Estimates, from a fitted model

For each compound: ML-estimated electron affinity [eV]; ML-estimated Debye temperature Θ_D [K]
CoSn2S3: 4.12, 262
La2Mg2SnO3: 2.13, 361
hexagonal Zn1.27Sn0.73N2 (P6_3mc): 4.27, 461
Ag2CdGeSe4: 4.83, 179